Compound, Space group, Case, Functional, Remark, Result
LuO(SeO3), P21/c, -, ML-r²SCAN+U and HSE06, -, electronic contribution to the dielectric constant 3.32
HfNi4O, C2/c, -, ML-r²SCAN+rVV10, -, ΔHf -0.82 eV/atom
YAu4P3, P4/mmm, -, ML-r2SCAN meta-GGA, -, free-carrier plasma frequency 4.10 eV
In2IF5, P4/mmm, -, ML-r2SCAN meta-GGA, -, r2SCAN electronic dielectric constant 2.88
amorphous Hf65Sn23Mg12 oxide, -, -, ML-r²SCAN+rVV10, a learned potential made the glass, formation energy E_f -3.17 eV/atom
MnGa(001) (P4/mmm) on Pb3O4(100) (Pbam), -, -, ML-r²SCAN+rVV10 with HSE06 band edges, this method failed a lab check, n-type barrier height 0.14 eV
La0.5Y0.5Ga0.25Sc0.75O3/YScO3 grown on KNbO3(001), -, -, an ML model of a dielectric-dependent hybrid+SOC, this method failed a lab check, CBM of YScO3 relative to La0.5Y0.5Ga0.25Sc0.75O3 0.17 eV
HfCo4Au8, I4/mmm, -, ML-r2SCAN meta-GGA, -, ρ(300 K) 22.0 micro-ohm cm
Mg3Ti3O8, C2/c, (001) surface, ML-r²SCAN+U+rVV10, -, surface energy per unit area 1.50 J/m^2
BaMoO4(112) (I41/a) grown on Bi2S3(100) (Pnma), -, -, ML-r²SCAN+rVV10 with HSE06 band edges, -, VBM of BaMoO4 relative to Bi2S3 -2.22 eV
"Pt3Bi deposited on a-ZrO2, with 2 O/nm² at the interface", -, -, ML-r2SCAN meta-GGA, a learned potential made the glass, W_sep (unrelaxed) 1.51 J/m^2
amorphous SiO2/HfO2 with an oxide layer of 75% W and 25% C, -, -, ML-r2SCAN meta-GGA, a learned potential made the glass; this method failed a lab check; the HfO2 is largely crystalline, Vt shift -0.266 V
GaN(000-1) contacted by ZrTe3, -, -, ML-r2SCAN meta-GGA, -, γ_int 1.10 J/m^2
Li2SnSe3, Cc, "(010) surface, from the bulk band edges", ML-HSE06 hybrid DFT, -, valence band maximum below the vacuum level 6.38 eV
KMgScI6, P-31c, -, ML-r²SCAN+rVV10, -, mh* 2.13 m_e
78.8SrO·21.2Al2O3 glass, -, -, ML-r2SCAN meta-GGA, a learned potential made the glass, static dielectric constant ε0 11.9